formula, symmetry, theory, result
Ba6AuN2(101) surface, No. 12, ML-r2SCAN+rVV10, surface energy 0.33 J/m2
Bi4Lu6O15, No. 146, ML-HSE06, electronic permittivity 4.38